EuCoZn (space group P63/mmc), Eu and Co on each other's sites, charge: 0
functional: ML-DFT (r2SCAN)
energy to exchange two nearby atoms: 2.8 eV

Sc3AlAs4 (space group P-43m, no. 215), aluminum–scandium anti-site defect pair, charge: 0
functional: ML-r²SCAN+rVV10
energy to exchange two nearby atoms: 0.1 eV

BeSc2TiO6 (space group Pnma, no. 62), scandium–titanium anti-site defect pair, charge: 0
functional: ML-DFT (r2SCAN)
energy to exchange two nearby atoms: 0.9 eV

Hf3Ga (space group Pm-3n, no. 223), gallium–hafnium anti-site defect pair, charge: 0
functional: ML-DFT (r2SCAN)
energy to exchange two nearby atoms: 1.4 eV

Au6O10N10F2 (space group P21/c), F and O on each other's sites, charge: 0
functional: ML-r²SCAN+rVV10
energy to exchange two nearby atoms: 1.3 eV

In2GaAs3 (space group C2, no. 5), arsenic–indium anti-site defect pair, charge: 0
functional: ML-DFT (r2SCAN)
energy to exchange two nearby atoms: 2.4 eV

Nb3Cd2N (space group P4132, no. 213), niobium–cadmium anti-site defect pair, charge: 0
functional: ML-DFT (r2SCAN)
energy to exchange two nearby atoms: 2.4 eV

SrPt6Sn3Sb (space group P-3m1), Sb and Sn on each other's sites, charge: 0
functional: ML-DFT (r2SCAN)
energy to exchange two nearby atoms: 0.0 eV